Compound, Symmetry, Method, Shear modulus of elasticity [GPa]
Ni2Be3B, P63/mmc, ML-GGA-PBEsol, 108
Sn3Ca2O8, R-3m, ML-r2SCAN+rVV10, 54
Heusler InPd2Y, -, ML-r²SCAN, 34
ZnY3Te, C2/m, ML-r2SCAN+rVV10, 34
EuLi7SrH2I8Cl2, P1, ML-r²SCAN, 7
Cd4Zn4MgCaS10, I-4, ML-r2SCAN+rVV10, 19
Al3Hf2La3, Cmcm, ML-r²SCAN, 29
Pt3Cu6Rb2Cs4S12, P4mm, ML-r²SCAN, 12